{"formula": "VGaInF6", "sg": "No. 149", "xc": "ML-r²SCAN+U and HSE06", "electronic permittivity": 2.41}